F₅Ge₃H₅O₂S (space group P2₁/c) by ML-r2SCAN+rVV10 shifted to the HSE06 gap => lowest photon energy with direct absorption coefficient α_dir ≥ 10 μm⁻¹ 5.75 eV
Ba₂InS₅Sb (space group Cmc2₁) by ML-r2SCAN+rVV10 shifted to the HSE06 gap => lowest photon energy with direct absorption coefficient α_dir ≥ 10 μm⁻¹ 2.99 eV
C₃H₆F₃O₃SNi₂ (space group P1̄) by ML-r2SCAN+rVV10 shifted to the HSE06 gap => lowest photon energy with direct absorption coefficient α_dir ≥ 10 μm⁻¹ 5.37 eV
Cs₂F₁₂LiSc₃ (space group R3̄m) by ML-r2SCAN shifted to the HSE06 gap => lowest photon energy with direct absorption coefficient α_dir ≥ 10 μm⁻¹ 9.21 eV
ordered Sr₀.₇₅Ca₀.₂₅Po (space group Cmmm) by ML-r2SCAN+rVV10 shifted to the HSE06 gap => lowest photon energy with direct absorption coefficient α_dir ≥ 10 μm⁻¹ 2.91 eV
AcGa2O4F (space group P212121) by ML-r2SCAN shifted to the HSE06 gap => lowest photon energy with direct absorption coefficient α_dir ≥ 10 μm⁻¹ 6.20 eV
CdBeTe2 (space group Pmn21) by ML-r2SCAN shifted to the HSE06 gap => lowest photon energy with direct absorption coefficient α_dir ≥ 10 μm⁻¹ 3.33 eV
O10H8Br4N2Pt (space group Pc) by ML-r2SCAN+rVV10 shifted to the HSE06 gap => lowest photon energy with direct absorption coefficient α_dir ≥ 10 μm⁻¹ 3.90 eV
KO₈PdS₂ (space group C2/m) by ML-r2SCAN shifted to the HSE06 gap => lowest photon energy with direct absorption coefficient α_dir ≥ 10 μm⁻¹ 2.54 eV
C19H10BrCl3O (space group Cm) by ML-r2SCAN+rVV10 shifted to the HSE06 gap => lowest photon energy with direct absorption coefficient α_dir ≥ 10 μm⁻¹ 3.62 eV
Cs3In2Br9 (space group P-3m1) by ML-r2SCAN+rVV10 shifted to the HSE06 gap => lowest photon energy with direct absorption coefficient α_dir ≥ 10 μm⁻¹ 3.96 eV
NaBaH3 (space group Pnma) by ML-r2SCAN shifted to the HSE06 gap => lowest photon energy with direct absorption coefficient α_dir ≥ 10 μm⁻¹ 4.43 eV
C30H22Co2N4O10 (space group P-1) by ML-r2SCAN+rVV10 shifted to the HSE06 gap => lowest photon energy with direct absorption coefficient α_dir ≥ 10 μm⁻¹ 4.28 eV
CaN₂Sn (space group Pna2₁) by ML-r2SCAN shifted to the HSE06 gap => lowest photon energy with direct absorption coefficient α_dir ≥ 10 μm⁻¹ 3.36 eV
F₆KPb₂Rb (space group P1̄) by ML-r2SCAN shifted to the HSE06 gap + spin-orbit coupling => lowest photon energy with direct absorption coefficient α_dir ≥ 10 μm⁻¹ 5.13 eV
CoMgO₈Pd₃ (space group C2/m) by ML-r2SCAN+U shifted to the HSE06 gap => lowest photon energy with direct absorption coefficient α_dir ≥ 10 μm⁻¹ 2.73 eV
RbNaBBi (space group R3m) by ML-r2SCAN shifted to the HSE06 gap + spin-orbit coupling => lowest photon energy with direct absorption coefficient α_dir ≥ 10 μm⁻¹ 1.75 eV
Ba₄F₁₆LaRb₂Sc (space group C2/m) by ML-r2SCAN shifted to the HSE06 gap => lowest photon energy with direct absorption coefficient α_dir ≥ 10 μm⁻¹ 9.40 eV
I₄La₃O₄Rh (space group Pmm2) by ML-r2SCAN shifted to the HSE06 gap => lowest photon energy with direct absorption coefficient α_dir ≥ 10 μm⁻¹ 2.77 eV
Cl₆KScV (space group I4̄m2) by ML-r2SCAN+U shifted to the HSE06 gap => lowest photon energy with direct absorption coefficient α_dir ≥ 10 μm⁻¹ 4.27 eV
CaO₄SrTi (space group P2₁) by ML-r2SCAN+rVV10 shifted to the HSE06 gap => lowest photon energy with direct absorption coefficient α_dir ≥ 10 μm⁻¹ 5.22 eV
Na₄O₄Si (space group P4₂/n) by ML-r2SCAN shifted to the HSE06 gap => lowest photon energy with direct absorption coefficient α_dir ≥ 10 μm⁻¹ 6.40 eV
BiCo₂F₈Li (space group Cmmm) by ML-r2SCAN+U shifted to the HSE06 gap => lowest photon energy with direct absorption coefficient α_dir ≥ 10 μm⁻¹ 5.99 eV
La₂O₇Pt₂ (space group Fd3̄m) by ML-r2SCAN shifted to the HSE06 gap => lowest photon energy with direct absorption coefficient α_dir ≥ 10 μm⁻¹ 3.58 eV
MgO₄Pu (space group Cmmm) by ML-r2SCAN shifted to the HSE06 gap => lowest photon energy with direct absorption coefficient α_dir ≥ 10 μm⁻¹ 2.91 eV
NaBaYCl6 (space group P-31c) by ML-r2SCAN+rVV10 shifted to the HSE06 gap => lowest photon energy with direct absorption coefficient α_dir ≥ 10 μm⁻¹ 6.87 eV
AgCl₄NaRb₂ (space group Cmcm) by ML-r2SCAN+rVV10 shifted to the HSE06 gap => lowest photon energy with direct absorption coefficient α_dir ≥ 10 μm⁻¹ 5.77 eV
BaC₂O₄ (space group C2/c) by ML-r2SCAN+rVV10 shifted to the HSE06 gap => lowest photon energy with direct absorption coefficient α_dir ≥ 10 μm⁻¹ 6.48 eV
KSeO2F (space group Pnma) by ML-r2SCAN shifted to the HSE06 gap => lowest photon energy with direct absorption coefficient α_dir ≥ 10 μm⁻¹ 5.79 eV
F₈LiNaY₂ (space group C2/m) by ML-r2SCAN shifted to the HSE06 gap => lowest photon energy with direct absorption coefficient α_dir ≥ 10 μm⁻¹ 10.07 eV
C₁₄In₃O₂₂S₄Tl₁₅ (space group P1̄) by ML-r2SCAN+rVV10 shifted to the HSE06 gap => lowest photon energy with direct absorption coefficient α_dir ≥ 10 μm⁻¹ 3.10 eV
BaCa₁₀O₁₂Sr (space group C2/m) by ML-r2SCAN shifted to the HSE06 gap => lowest photon energy with direct absorption coefficient α_dir ≥ 10 μm⁻¹ 5.58 eV